A machine-learned model estimated all of the following values to approximate the stated functional; they are not calculations or measurements. Some random noise has been added.

Method: ML-predicted r2SCAN; property: interfacial segregation energy; structure: interstitial Ti at the Cu (fcc)/Si(110) interface (remark: an idealized interface); value: about -1.08 eV.
The entry for interstitial C in the interfacial region of Cd/Si(001) (remark: an idealized interface) records the ML-predicted r2SCAN dopant segregation energy as about -1.23 eV.
For Al occupying one Si site with substitutional Ca as its nearest neighbour in silicon (remark: all defects neutral), the pairwise binding energy expected from ML-predicted HSE06 is 1.19 eV.
The predicted pair binding strength (energy by which the neutral pair lies below its separate neutral constituents) for the 1NN complex of As on the Mo sublattice with an extra Zn atom on the monolayer in monolayer MoSe2, using ML-predicted HSE06, is 2.9 eV.
